# Machine-learning estimates for known or invented materials (not first-principles results)

ML-r2SCAN meta-GGA run on Li4Be3O5 (space group Imm2) finished: static k value = 7.4
ML-r²SCAN+U run on Ba3NiMnO6 (space group R-3c, #167), (11-20) surface, from the bulk band edges finished: ionization potential = 3.10 eV